{"formula": "La₂P₂S₆", "sg": "C2/m", "xc": "ML-r²SCAN + SOC", "valence spin splitting coefficient α [eV Å]": 0.0000}
{"formula": "Sr₃Mn₂O₁₀", "sg": "Amm2", "xc": "ML-r²SCAN + SOC", "valence spin splitting coefficient α [eV Å]": 0.0528}
{"formula": "Bi₂CBr₂", "sg": "P-3m1", "xc": "ML-r²SCAN + SOC", "valence spin splitting coefficient α [eV Å]": 0.0000}
{"formula": "Tl₉H₂₀Cl₂Se₄Ti", "sg": "P-1", "xc": "ML-r²SCAN + SOC", "valence spin splitting coefficient α [eV Å]": 0.0000}